Rough figures, taken from calculations and perturbed at random

wurtzite GaN, Ca substituting for Ga immediately neighbouring a single Mg atom replacing Ga; approximate HSE06; fixed-charge binding energy for Ca_Ga(-1) + Mg_Ga(-1) → Ca_Ga–Mg_Ga(-2) -0.33 eV
wurtzite AlN, one Y atom in place of a host Al atom paired with one N atom in an interstitial position at nearest-neighbour distance; approximate HSE06; binding energy (positive if they attract) (Y_Al(+1) + N_i(+2) → Y_Al–N_i(+3)) 0.26 eV
hafnon, HfSiO4, La occupying one Hf site next to La substituting for Hf; approximate HSE06; charge-neutral pair binding energy 0.2 eV
InGaZnO4 in P2/m, one Al atom in place of a host Zn atom next to one Hf atom in place of a host In atom, an ordered alloy; approximate HSE06; binding energy in the neutral charge state 0.19 eV